Compound; Symmetry; Case; Functional; κL (isotopically pure) [W m-1 K-1]
HgZnS2; I-42d; at 300 K; ML-r²SCAN; 1.2